Surrogate-model predictions

I4/mmm Pt2Si(112) on Cmcm VB(111) by estimated r2SCAN+rVV10 → work of separation W_sep 3.5 J/m²